Estimates, from a fitted model

# ML-estimated heat of formation [eV/atom]; ML-estimated thermal conductivity κ [W/(m K)]; ML-estimated Debye temperature [K]; ML-estimated atomic volume [Å³]; ML-estimated bulk modulus B [GPa]
TlAg2 = 0.04 53 146 19.76 65
Cl3N (P212121) = 0.06 1.49 157 25.2 6.5
CaAs2F12 = -2.6 1.61 227 14.36 15.8
RbAlH4 = -0.29 2.59 235 17.65 10.1
tungsten triiodide = -0.21 1.59 112 34.8 16.4
SbF5 = -2.3 2.57 234 15.06 14.2
AsF2 (P21/c, no. 14) = -1.8 1.77 208 16.36 16.6
Hf0.92Pt0.05Se0.95 (P-6m2) = -1.3 3.46 303 19.62 133
Ag3Ge = 0.03 47.6 223 16.89 98
FeOI = -1.1 4.35 211 21.1 35.0
Ag0.92Sb0.08 = 0.00 70 199 17.66 92
CeNiPd3 = -0.59 16.6 270 16.40 143
PPd = -0.49 17.7 295 15.45 136
Cs9Tb3HgCl19 = -2.3 0.431 138 36.5 15.9
ZnMn3O = -0.73 10.3 405 12.56 111
IrC = 0.21 53 356 10.64 311
Rb2CrCl5 = -1.9 0.88 181 28.1 14.5
Cs7Cd2Pb6Br23 = -1.4 0.242 122 37.5 15.3
K4ErZn2F11 = -3.2 1.86 335 15.35 49.7
Au4S = 0.07 12.6 111 19.14 77
HfAl0.34Zn2.66 = -0.32 27.3 312 16.24 108
KAsF4 = -2.5 1.03 209 16.99 13.5
CuLi4O12S2Tb2 (P21/c) = -2.4 2.22 446 11.34 73
Mg2Sb = -0.38 5.2 261 25.0 39.2